Rough figures, taken from calculations and perturbed at random

wurtzite AlN (space group P63mc), Li_Al-Zn_Al complex by approximate HSE06 -> +1/0 level, VBM-referenced 0.54 eV
4H-SiC (space group P6₃mc, no. 186), vanadium on the silicon site next to fluorine on the carbon site by approximate hybrid DFT (HSE06) -> charge-state transition level (-/0) referenced to the VBM 2.69 eV
α-quartz SiO2 (space group P3221), Mg replacing a Si atom next to a H atom at an interstitial site by approximate HSE06 (remark: the host may rearrange around Mg_Si–H_i(+1)) -> ε(+1/0) referenced to the valence band edge 1.53 eV